Estimated by a model fitted to DFT

## monoclinic HfO$_2$ (P2$_1$/c, no. 14), indium–iron complex (In$_{\mathrm{Hf}}$–Fe$_{\mathrm{i}}$)
ML-predicted HSE06 results
remark: shallow levels aren't counted
ε(0/1−) − E$_v$: 3.91 eV